This document contains no calculations or measurements, only machine-learned estimates of what each named method would give. Some random noise has been added.

In surrogate r2SCAN, the segregation energy (final minus initial energy as the dopant leaves the semiconductor interior for the best interface site) associated with the Te-on-Si substitution placed at the HfZn2 (relaxed from COD 7221109)-on-Si(110) interface (remark: an idealized interface) is -1.9 eV.
The table lists the surrogate r2SCAN best-site segregation energy (interface minus semiconductor interior) for Zn substituting for Si located at the Si(110)/SrSi boundary (remark: an idealized interface) as about -1.62 eV.
In this work, the dopant segregation energy for an interstitial O atom at the Sn/SiGe(001) interface (remark: an idealized interface) at the surrogate r2SCAN level is -0.8 eV.
Based on surrogate r2SCAN, the segregation energy (minimum dopant energy over interface sites minus its energy within the semiconductor) for the Ni interstitial at the boundary between Si(001) and a film of Lu (remark: an idealized interface) is estimated at about -2.1 eV.
The surrogate r2SCAN value of the solute segregation energy (energy with the dopant at its preferred interface site less that with it in the semiconductor) for an interface between Ca2N and Si(111) containing one Zn atom in an interstitial position (remark: an idealized interface) is about -1.93 eV.
The bulk-to-interface transfer energy (dopant energy at the best interface site minus that in the semiconductor) for one W atom in an interstitial position at the junction of BaSi6 and Si(001) (remark: an idealized interface), according to surrogate r2SCAN, is -0.9 eV.
We consider an interface between Yb3Ge5 and Si(111) containing the Ni interstitial (remark: an idealized interface), for which the surrogate r2SCAN dopant segregation energy (positive if the dopant prefers the semiconductor interior to every interface site) is -0.72 eV.
Applied to one Ni atom in an interstitial position at the boundary between Si(001) and a film of amorphous Al0.6Nd0.4O1.5 (remark: an idealized interface; a learned potential made the glass), surrogate r2SCAN gives the segregation energy (minimum dopant energy over interface sites minus its energy within the semiconductor) as -0.1 eV.
At the surrogate r2SCAN level, the segregation energy (final minus initial energy as the dopant leaves the semiconductor interior for the best interface site) for an interface between TiAl2 and Si(110) containing an interstitial Sc atom (remark: an idealized interface) is -2.4 eV.
According to surrogate r2SCAN, the solute segregation energy (energy with the dopant at its preferred interface site less that with it in the semiconductor) for the Cu_i defect placed at the CaGe-on-Si(001) interface (remark: an idealized interface) equals about -0.8 eV.
For the Li_i defect where WN meets Si(110) (remark: an idealized interface), we find the surrogate r2SCAN interfacial dopant segregation energy to be about -1.4 eV.
The surrogate r2SCAN value of the best-site segregation energy for the Nb interstitial where Ru meets Ge(110) (remark: an idealized interface) is -2.89 eV.
